- P6_3/mmc WSe2(0001)/P-3m1 CaZn2P2(10-11): ML-r2SCAN+rVV10 with HSE06 band edges valence band step from CaZn2P2 to WSe2 -0.9 eV
- Mg2ZnRe6O24 (P-1): ML-r2SCAN+U+rVV10 electron effective mass m* 13 m_e
- MnIrPt6 (Fm-3m): ML-DFT-r2SCAN shear elastic modulus 96 GPa
- Zr3Ga (Pm-3n), neutral Ga vacancy, Ga-rich: ML-DFT-r2SCAN defect formation enthalpy ΔHf 3.7 eV